Estimates for ideal, clean interfaces

crystal, functional, remark, result
Ba2ZrO4 (110) [I4/mmm] covered by TiO2 (110) [P42/mnm], ML-estimated r²SCAN+rVV10, -, work of separation (WoS) 1.58 J/m2
Nb3S4 (10-10) [P63/m] covered by Hf3AlN (001) [Cmcm], ML-estimated r²SCAN+rVV10, -, work of separation (WoS) 2.14 J/m2
P6/mmm SrPd5(0001) on P63/mmc Ti2AlC(0001), ML-estimated r²SCAN+rVV10, -, work of separation (WoS) 5.51 J/m2
Sr3Ti2O7 (001) [I4/mmm] covered by ZrNi3 (10-10) [P63/mmc], ML-estimated r²SCAN+rVV10, this method failed a lab check: work of separation, work of separation (WoS) 1.43 J/m2
MgWO4 (−111)–Os (0001) interface, ML-estimated r²SCAN+rVV10, this method failed a lab check: a work of adhesion's change between two substrates, interfacial cleavage energy 1.43 J/m2
LaPO4 (001)–Ir (001) interface, ML-estimated r²SCAN+rVV10, this method failed a lab check: a work of adhesion's change between two substrates, interfacial cleavage energy 0.94 J/m2
P4/mbm Ta3B2(111) on C2/m AlWO4(20-1), ML-estimated r²SCAN+rVV10, this method failed a lab check: work of separation, work of separation (WoS) 1.94 J/m2
Cu3TaSe4 (110) [P-43m] covered by MgAl2O4 (110) [Fd-3m], ML-estimated r²SCAN+rVV10, -, work of separation (WoS) 0.94 J/m2
TiB2 (10-12) [P6/mmm] covered by CuTe (001) [Pmmn], ML-estimated r²SCAN+rVV10, -, work of separation (WoS) 1.43 J/m2
ErMg (111) [Pm-3m] covered by ZrMo2 (111) [Fd-3m], ML-estimated r²SCAN+rVV10, -, work of separation (WoS) 4.07 J/m2
Co2FeAl (111) [Fm-3m] covered by Y2BiO2 (101) [I4/mmm], ML-estimated r²SCAN+rVV10, -, work of separation (WoS) 2.25 J/m2
Ca3AsN (100) [Pnma] covered by Zr2Si (001) [I4/mcm], ML-estimated r²SCAN+rVV10, this method failed a lab check: work of separation, work of separation (WoS) 1.3 J/m2
Pm-3m LaPb3(110) on Fd-3m Si(110), ML-estimated r²SCAN+rVV10, this method failed a lab check: work of separation, work of separation (WoS) 1.85 J/m2
Mo2N (001) [I41/amd] covered by TmAu (111) [Pm-3m], ML-estimated r²SCAN+rVV10, -, work of separation (WoS) 2.91 J/m2
Fm-3m ThO2(110) on Pm-3m BaSnO3(100), ML-estimated r²SCAN+rVV10, -, work of separation (WoS) 1.56 J/m2
RuO2 (110) [P42/mnm] covered by Ti3SiC2 (0001) [P63/mmc], ML-estimated r²SCAN+rVV10, -, work of separation (WoS) 5.39 J/m2
TiAl3 (001) [I4/mmm] covered by PtAl (110) [P213], ML-estimated r²SCAN+rVV10, -, work of separation (WoS) 3.58 J/m2
BeF2 (10-11) [P3121] covered by BaHI (001) [P4/nmm], ML-estimated r²SCAN+rVV10, -, work of separation (WoS) 0.33 J/m2
Fm-3m Cu(110) on R-3m UO2F2(0001), ML-estimated r²SCAN+rVV10, this method failed a lab check: work of separation, work of separation (WoS) 0.96 J/m2
PdCu3 (110) [Pm-3m] covered by Nb3Te4 (10-10) [P63/m], ML-estimated r²SCAN+rVV10, -, work of separation (WoS) 2.09 J/m2
P63/mmc Ti(10-10) on Fm-3m SnTe(100), ML-estimated r²SCAN+rVV10, this method failed a lab check: work of separation, work of separation (WoS) 2.49 J/m2
ScAl3N4 (010) [Cm] [wurtzite (11-20)] covered by Pt3Ge (101) [I4/mcm], ML-estimated r²SCAN+rVV10, this method failed a lab check: work of separation, work of separation (WoS) 2.4 J/m2
Pd4Se (100) [P-421c] covered by NdZn (110) [Pm-3m], ML-estimated r²SCAN+rVV10, -, work of separation (WoS) 3.63 J/m2
Ca4Bi2O (001) [I4/mmm] covered by CuGaO2 (01-12) [R-3m], ML-estimated r²SCAN+rVV10, -, work of separation (WoS) 0.77 J/m2
RbSmO2 (0001) [R-3m] covered by CaAgP (10-10) [P-62m], ML-estimated r²SCAN+rVV10, -, work of separation (WoS) 0.42 J/m2
HfW2 (111) [Fd-3m] covered by Ta2GaC (0001) [P63/mmc], ML-estimated r²SCAN+rVV10, -, work of separation (WoS) 6.64 J/m2
I4/mmm TiAl3(001) on Fm-3m MnS(100), ML-estimated r²SCAN+rVV10, this method failed a lab check: work of separation, work of separation (WoS) 2.14 J/m2
Pm-3m TiRe(100) on F-43m AlAs(110), ML-estimated r²SCAN+rVV10, this method failed a lab check: work of separation, work of separation (WoS) 3.46 J/m2
SrPd2 (100) [Fd-3m] covered by HfGe2 (010) [Cmcm], ML-estimated r²SCAN+rVV10, -, work of separation (WoS) 2.76 J/m2
AlInP2 (100) [P-4m2] [zincblende (110)] covered by CdGeAs2 (100) [I-42d], ML-estimated r²SCAN+rVV10, -, work of separation (WoS) 0.85 J/m2
SrMg2As2 (0001) [P-3m1] covered by HoTl (111) [Pm-3m], ML-estimated r²SCAN+rVV10, this method failed a lab check: work of separation, work of separation (WoS) 1.3 J/m2
MoS2 (0001) [P63/mmc] covered by NbAs2 (10-1) [C2/m], ML-estimated r²SCAN+rVV10, this method failed a lab check: work of separation, work of separation (WoS) 0.34 J/m2